ML estimates for real and hypothetical materials (not simulated directly):

| Crystal | Symmetry | Case | Functional | Remark | Result |
|---|---|---|---|---|---|
| Fe4Ga2PuSc2Si2 | Pnma, orthorhombic | - | ML-r2SCAN | without LO-TO splitting | highest phonon wavenumber at q = 0 (without LO–TO splitting) 357 cm-1 |
| Mo(110)/1L-SnS2 | - | - | ML-r²SCAN+rVV10 | - | work per unit area to rigidly separate the interface 7.72 J/m2 |
| Fe3AlB7 | Cmcm | (100) surface | ML-r2SCAN | - | electron work function 4.90 eV |
| BaBiS2F | P4/nmm | - | ML-r²SCAN+rVV10 | - | effective mass of electrons 0.216 m₀ |
| Fe3Ge4RuY3 | P42/mmc, tetragonal | V_Ge^{0}, Ge-rich | ML-r2SCAN | - | defect formation enthalpy ΔHf 2.59 eV |
| MnCoV4O12 (manganese cobalt vanadium oxide) | Amm2, orthorhombic | - | ML-HSE06 | - | ε∞ 4.08 |
| Mo2MnPt intermetallic | Fm-3m, cubic | - | ML-PBEsol | - | electrical resistivity at 300 K 33.7 μΩ-cm |
| Ho6Co6Cu3Te7 | P2/m | - | ML-r2SCAN | - | Drude plasma frequency 1.49 eV |
| Sr2TbCu2TaO8 | P21/c | - | ML-r2SCAN | - | hole effective mass mp* 0.97 m₀ |
| CaNi2P2 (calcium nickel phosphide) | I4/mmm, tetragonal | interstitial calcium (Ca_i) diffusion, path: the easiest | ML-r²SCAN on a learned potential's paths | - | Em 0.41 eV |
| InAs(110) covered by Hf5Ga3 | - | - | ML-r2SCAN | - | γ_int -0.07 J/m2 |
| TaMo3Fe8 intermetallic | P3m1, trigonal | (01-13)-oriented surface | ML-r2SCAN | - | surface energy σ 2.82 J/m2 |
| BeTe(001) covered by ScCo | - | - | ML-r2SCAN | - | γ_int 0.24 J/m2 |
| Tb7FeI12 (terbium iron iodide) | P-3m1, trigonal | - | ML-HSE06 | 4f levels left out | predicted band gap Eg 0.45 eV |
| ISY | I4/mcm, tetragonal | - | ML-r²SCAN+rVV10 | - | effective mass of electrons 0.88 m₀ |
| orthorhombic YGe3(010) on an anti-Ruddlesden–Popper Ca4Bi2O(001) substrate | - | - | ML-r²SCAN+rVV10 with HSE06 band edges | this method failed a lab check | n-type SBH 0.49 eV |
| YMnCoGe2 | I-4m2 | (114) surface | ML-r2SCAN | - | electron work function 3.93 eV |
| amorphous Al0.62Si0.33Sc0.05O1.427N0.159 | - | - | an ML model of a learned potential | - | ρ_mass 2.78 g/cm3 |
| GaAs0.875Sb0.125/In0.1875Al0.625Ga0.1875As interface on GaAs(001) | - | - | ML-HSE06 + spin-orbit coupling | this method failed a lab check | band offset CBM(In0.1875Al0.625Ga0.1875As) − CBM(GaAs0.875Sb0.125) 0.30 eV |
| amorphous 24.2Al2O3·43.5BaO·32.3HfO2 | - | - | ML-r2SCAN | a learned potential made the glass | static relative permittivity εr 12.6 |
| monolayer HfS2 on Au(100) | - | - | ML-r²SCAN+rVV10 with HSE06 band edges | this method failed a lab check | n-type SBH 0.33 eV |
| β-InGaO3/β-Al0.25In0.5Ga1.25O3 on β-Al1.25In0.5Ga0.25O3(010) | - | - | an ML model of a dielectric-dependent hybrid + spin-orbit coupling | this method failed a lab check | band offset CBM(β-Al0.25In0.5Ga1.25O3) − CBM(β-InGaO3) 0.51 eV |
| Ti(0001) bonded to SrO(001) | - | - | ML-r²SCAN+rVV10 with HSE06 band edges | - | n-type SBH 0.54 eV |
| amorphous Fe64Mo11B25 | - | - | ML-r2SCAN | a learned potential made the glass | E_form 0.05 eV/atom |
| Pd2Pb3 intermetallic | C2/c, monoclinic | - | ML-r2SCAN | - | formation enthalpy -0.22 eV/atom |
| Cl4H8MgSr4Zn | I4/mmm, tetragonal | - | ML-r2SCAN | - | electronic contribution to the dielectric constant from r2SCAN 3.60 |
| NiO6SnY2 | R-3, rhombohedral | - | ML-r2SCAN | - | ε∞ 4.40 |
| AgSi2 (silver silicide) | I4/mcm, tetragonal | interstitial silicon (Si_i) diffusion, path: the easiest | ML-r²SCAN on a learned potential's paths | - | Em 0.30 eV |
| ClF15K9Se6Ta3 | I4mm, tetragonal | - | ML-r²SCAN+rVV10 | - | hole effective mass mp* 2.24 m₀ |
| GeF4 | I4/mmm | - | ML-r²SCAN+rVV10 | - | direction-averaged phonon thermal conductivity of the isotopically pure crystal at 300 K from the Boltzmann transport equation with r2SCAN 5.6 W/(m·K) |
| CuUO3 | R-3c | (02-21) surface | ML-PBEsol | - | surface energy σ 0.80 J/m2 |
| Sc10Ta6Zn5Fe12 | Ibam | - | ML-PBEsol | - | electrical resistivity at 300 K 130 μΩ-cm |